README: all listed values are machine-learned estimates of what the stated method would give and should not be cited as calculations or measurements. Some random noise has been added.

Within ML-predicted r2SCAN+rVV10, the impurity-modified work of separation for the interface between Rh (111) and α-cristobalite-type SiO$_2$ (111) containing 1.1e15 boron atoms per square centimetre (remark: this method failed a lab check: a work of adhesion's change between two substrates) comes to about 1.35 J m-2.
We consider the (W_Si–S_Si) defect complex in diamond cubic elemental silicon (Fd3̄m, cubic), for which the ML-predicted HSE06 binding energy Eb for neutral defects (positive if bound) is about 1.7 eV.
The pair binding energy for neutral defects (positive if bound) obtained with ML-predicted HSE06 for C_Ge–Na_i in zinc-blende SiGe (ordered alloy) is about -0.17 eV.
For the separation energy per unit area (after relaxation, impurity kept on the side that minimizes the energy) for Ag (001) bonded to Pd$_2$Si (11$\bar{2}$1) with 3.8 manganese atoms per square nanometre in between (remark: this method has passed no lab check, and failed one on pairs that react), the ML-predicted r2SCAN+rVV10 value is 2.65 J m-2.
